Surrogate-model predictions

- tetragonal NbAs(001) deposited on orthorhombic NbB(001): estimated r2SCAN+rVV10 work of separation 4.68 J/m2
- marcasite-type CuSe₂(101) deposited on tetragonal TiAl₃(001): estimated r2SCAN+rVV10 work of separation 2.73 J/m2
- cubic ScPd₃(110) deposited on bcc W(100): estimated r2SCAN+rVV10 work of separation 4.62 J/m2
- rhombohedral Ni₃Se₂(112̄0) deposited on orthorhombic Ag₂GeO₃(001): estimated r2SCAN+rVV10 (remark: this method failed a lab check: work of separation) work of separation 2.15 J/m2
- hexagonal Sr(0001) deposited on tetragonal WB(001): estimated r2SCAN+rVV10 work of separation 2.24 J/m2
- orthorhombic Sr₃P₄(110) deposited on rock-salt LiF(100): estimated r2SCAN+rVV10 work of separation 0.42 J/m2
- I4/mmm WSi2(001) on Pnma SrSnO3(001): estimated r2SCAN+rVV10 (remark: this method failed a lab check: work of separation) work of separation 2.51 J/m2
- Pm-3m LaPb3(111) on Fd-3m PrMg2(111): estimated r2SCAN+rVV10 work of separation 1.59 J/m2
- CrB-type TaB(001) deposited on tetragonal ZrO₂(100): estimated r2SCAN+rVV10 (remark: this method failed a lab check: work of separation) work of separation 2.52 J/m2
- Ir(001)/LaGaO₃(010) stack: estimated r2SCAN+rVV10 (remark: this method failed a lab check: a work of adhesion's change between two substrates) work of separation 2.26 J/m2
- P63/mmc Re(10-10) on Pm-3n Nb3Ge(111): estimated r2SCAN+rVV10 work of separation 4.57 J/m2
- cubic Ta₃Al₂C(100) deposited on tetragonal LiOH(001): estimated r2SCAN+rVV10 (remark: this method failed a lab check: work of separation) work of separation 0.86 J/m2
- cubic MgAg(100) deposited on rhombohedral Ni₃C(101̄4): estimated r2SCAN+rVV10 work of separation 3.14 J/m2
- MAX-phase Ti₂AlN(0001) deposited on β-Ta₂N(0001): estimated r2SCAN+rVV10 work of separation 6.35 J/m2
- cubic RuAl(110) deposited on orthorhombic Pt₂Ge₃(100): estimated r2SCAN+rVV10 work of separation 3.24 J/m2
- orthorhombic BaAg₂(121) deposited on cubic CoSi(110): estimated r2SCAN+rVV10 work of separation 1.98 J/m2
- orthorhombic BaAg₂(011) deposited on hexagonal SrAg₅(0001): estimated r2SCAN+rVV10 work of separation 1.35 J/m2
- scheelite-type HfGeO₄(001) deposited on SiO₂(100) (P4₁2₁2): estimated r2SCAN+rVV10 work of separation 2.3 J/m2
- Pm-3n Cr3Si(100) on F-43m AlSb(110): estimated r2SCAN+rVV10 (remark: this method failed a lab check: work of separation) work of separation 2.28 J/m2
- D03 LaMg₃(111) deposited on rhombohedral Th₃N₄(0001): estimated r2SCAN+rVV10 (remark: this method failed a lab check: work of separation) work of separation 1.39 J/m2
- Al(001)/Cu₂O(111) stack: estimated r2SCAN+rVV10 (remark: this method failed a lab check: a work of adhesion's change between two substrates) work of separation 2.33 J/m2
- P-6m2 MoC(10-10) on Imma MgB7(010): estimated r2SCAN+rVV10 (remark: this method failed a lab check: work of separation) work of separation 2.87 J/m2
- P4/mmm MnPt(110) on Cmc21 Sr2Nb2O7(010): estimated r2SCAN+rVV10 (remark: this method failed a lab check: work of separation) work of separation 1.09 J/m2
- cubic BaMoO₃(100) deposited on cubic Co₂MnSi(110): estimated r2SCAN+rVV10 work of separation 2.18 J/m2
- monoclinic LuNbO₄(110) deposited on hexagonal BeO(112̄0): estimated r2SCAN+rVV10 work of separation 1.07 J/m2
- hexagonal WN(101̄0) deposited on cubic KTaO₃(100): estimated r2SCAN+rVV10 (remark: this method failed a lab check: work of separation) work of separation 0.67 J/m2
- cubic MgTe₂(100) deposited on SiO₂(110) (I4̄2d): estimated r2SCAN+rVV10 work of separation 1.33 J/m2
- cubic LaSb(100) deposited on orthorhombic Ca₂Ge(100): estimated r2SCAN+rVV10 (remark: this method failed a lab check: work of separation) work of separation 0.91 J/m2
- I41/a BaWO4(112) on Cmmm CdUO4(010): estimated r2SCAN+rVV10 work of separation 0.64 J/m2
- tetragonal TaP(001) deposited on tetragonal Mo₅Si₃(100): estimated r2SCAN+rVV10 work of separation 4.96 J/m2
- P63/mmc Nd(0001) on P4/mmm MnPt(101): estimated r2SCAN+rVV10 work of separation 2.81 J/m2
- CoAl(110)/VN(001) stack: estimated r2SCAN+rVV10 (remark: this method has passed no lab check, and failed one on pairs that react) work of separation 1.98 J/m2